Note: every value here is a machine-learned estimate of the named method's result; none was calculated or measured. Some random noise has been added.

The relaxed film-substrate work of separation obtained with estimated r2SCAN for CuAu(101) on Si-ended La2SiO5(010) (X1 oxyorthosilicate structure) with Zr at 3.2 atoms per nm² where the two meet (remark: not checked against measurements) is 1.1 J/m2.
Checked the estimated HSE06 pair stabilization energy (energy saved by combining two neutral defects into a neutral complex) for a pair of adjacent defects in bulk 2H-WSe2 comprising Hf at an interstitial site and W at an interstitial site and got about 1.3 eV.
The dopant segregation energy (positive if the dopant prefers the semiconductor interior to every interface site) obtained with estimated r2SCAN for the TiPt3 (relaxed from COD 1539263)/Si(111) heterointerface hosting the Mo interstitial (remark: an idealized interface) is -1.6 eV.
[estimated r2SCAN+rVV10] The relaxed interfacial work of separation for β-NaFeO2-type LiGaO2(010) covered first with 8.7e14 atoms/cm² of Mg and then with Rh(111) (remark: this method failed a lab check: a work of adhesion's change between two substrates) is 2.5 J/m2.
Entry for a single Re atom replacing Si and H at a site normally held by Si side by side in silicon: estimated HSE06 defect binding energy (pair and separate parts all uncharged, positive means bound) = 2.7 eV.
Estimated HSE06 predicts the interstitial trapping energy (energy before capture minus energy after, neutral charge states throughout) for germanium containing an extra W atom between lattice sites attached to a dopant-vacancy complex of composition Mg2V to be 2.5 eV.
[estimated r2SCAN+rVV10] The impurity-modified work of separation for the interface between Os(0001) and PtCoO2(01-12) (delafossite structure) containing an amount of C equivalent to 0.33 ML (remark: this method has passed no lab check, and failed one on pairs that react) is 1.27 J/m².
Modelling Y2Au on Si(110) with Sb on a host lattice site at the interface (remark: an idealized interface) with estimated r2SCAN, one finds that the interface segregation energy (referenced to the dopant inside the semiconductor, negative if the best interface site attracts it) is -1.6 eV.
For Bi at a site normally held by Si at the interface that Si(110) forms with VGe2 (remark: an idealized interface), estimated r2SCAN gives the segregation energy (final minus initial energy as the dopant leaves the semiconductor interior for the best interface site) as -1.31 eV.
For a system consisting of monolayer WS2 with one As atom in place of a host S atom sitting right next to O occupying one S site, the estimated HSE06 pair binding energy (neutral charge states, negative if unbound) is 0.7 eV.
